Estimates, from a fitted model

Columns: ML-estimated Vickers hardness [GPa]; ML-estimated melting point [K]; ML-estimated bulk modulus K [GPa]; ML-estimated enthalpy of formation [eV/atom]
Zr2Ni3, 9.4 1423 145 -0.49
TiB3 (I4/mmm, #139), 30.0 2898 227 -0.78
Ce0.97Cu1.1Sn0.6Te2.36Pd0.14Pt0.83, 2.89 1305 62 -0.81
Ga2NiTe4, 2.22 984 33.9 -0.40
Si0.83Ge0.17, 9.4 1475 92 -0.06
Mn0.96Fe0.04TiO3, 6.3 1748 169 -2.83
Nb0.93Rh0.07, 2.68 2259 187 -0.07
HfCo2Ge (Fm-3m, #225), 9.6 1856 185 -0.59
NdIr3In, 6.2 1895 167 -0.47
Al0.82C0.18 (P63/mmc), 5.1 1335 108 -0.06
BaCdSi, 2.61 1247 40.4 -0.39
Na3AlAs2, 2.49 1084 29.3 -0.63
TlS6, 0.60 498 13.8 -0.10
Ge8Ni11, 6.1 1200 159 -0.31
Mn2Ge4O, 5.1 1037 88 -0.44
Hf2.97Ta0.03Ge, 8.2 2161 131 -0.55
Ni0.4Fe0.4Mo0.18Cr0.02, 3.77 1472 202 -0.04
CoRh7, 1.35 1918 259 0.02
TbBNi3, 6.8 1607 149 -0.49
La4Se3Br6, 1.37 1277 39.3 -2.32
Ir0.8Pd0.2, 1.71 2276 312 0.04
HfMgN2, 18.7 2834 193 -1.69
Y2SeO2, 6.0 2341 114 -3.57
Mg2In11, 0.51 486 41.3 -0.07